Surrogate-model predictions

ML-predicted r²SCAN run on gallium phosphide (GaP), Ni diffusing interstitially, q=+1 finished: migration barrier = 0.48 eV
estimated r²SCAN run on AlAs (F-43m), F migration by the vacancy mechanism, zinc-blende, on As's site, paired with a vacancy of As, charge -1 finished: migration barrier = 2.57 eV
estimated r²SCAN run on orthorhombic nickel monosilicide, vacancy-mediated Li diffusion on the Ni sublattice finished: migration barrier = 2.27 eV
estimated r²SCAN run on rutile titanium dioxide, Ni diffusing interstitially, q=+3 finished: migration barrier = 0.96 eV
estimated HSE run on ZnS (F-43m), Re migration by the vacancy mechanism, zinc-blende, on Zn's site, paired with a vacancy of Zn, charge 0 finished: migration barrier = 1.92 eV
surrogate r²SCAN run on MgO (Fm-3m), Ni migration by the interstitial mechanism, rock-salt, charge +1 finished: migration barrier = 0.28 eV
ML-predicted HSE run on ordered ferroelectric Hf0.5Zr0.5O2, Cr diffusing interstitially, q=+1 finished: migration barrier = 2.21 eV
ML-estimated HSE run on orthorhombic yttrium fluoride, Zr diffusing interstitially, q=+2 finished: migration barrier = 1.75 eV
ML-estimated r²SCAN run on InP (F-43m), Mo migration by the vacancy mechanism, zinc-blende, on In's site, paired with a vacancy of In, charge 0 finished: migration barrier = 2.09 eV
ML-predicted r²SCAN run on α-quartz silica, Mg diffusing interstitially, q=0 finished: migration barrier = 0.47 eV
ML-estimated HSE run on θ-alumina, vacancy-mediated Li diffusion on the Al sublattice, q=-5 finished: migration barrier = 2.25 eV
ML-estimated r²SCAN run on zinc selenide (ZnSe), W diffusing interstitially, q=+4 finished: migration barrier = 1.53 eV
ML-HSE run on aluminum nitride (AlN), B diffusing interstitially, q=+1 finished: migration barrier = 1.35 eV
ML-r²SCAN run on 4H-silicon carbide, vacancy-mediated Cr diffusion on the Si sublattice, q=+3 finished: migration barrier = 5.41 eV
ML-estimated r²SCAN run on fluorite-type cobalt disilicide, vacancy-mediated Cu diffusion on the Si sublattice finished: migration barrier = 1.68 eV
ML-r²SCAN run on zinc-blende boron arsenide, vacancy-mediated Ag diffusion on the B sublattice, q=+1 finished: migration barrier = 3.39 eV
ML-estimated HSE run on bixbyite indium oxide, H diffusing interstitially, q=+1 finished: migration barrier = 1 eV
ML-predicted r²SCAN run on rock-salt zirconium nitride, vacancy-mediated La diffusion on the Zr sublattice finished: migration barrier = 4.35 eV
ML-HSE run on tetragonal zirconia, Mn diffusing interstitially, q=+4 finished: migration barrier = 2.28 eV
ML-predicted r²SCAN run on GaSb (F-43m), P migration by the interstitial mechanism, zinc-blende, charge -1 finished: migration barrier = 0.79 eV
surrogate r²SCAN run on ZnTe (F-43m), Zr migration by the vacancy mechanism, zinc-blende, on Zn's site, paired with a vacancy of Zn, charge -2 finished: migration barrier = 1.55 eV
ML-predicted r²SCAN run on gallium arsenide (GaAs), Ta diffusing interstitially, q=+5 finished: migration barrier = 2.38 eV
estimated r²SCAN run on ordered zinc-blende Si0.5Ge0.5, I diffusing interstitially, q=-1 finished: migration barrier = 1.29 eV
ML-predicted HSE run on rhombohedral yttrium oxyfluoride, vacancy-mediated Ca diffusion on the Y sublattice, q=-4 finished: migration barrier = 2.82 eV